Machine-learning estimates, not calculations

bulk hexagonal BN, vacancy of N next to interstitial Na | estimated HSE06 (remark: shallow levels aren't counted) | transition level below conduction band (0/-1) 0.27 eV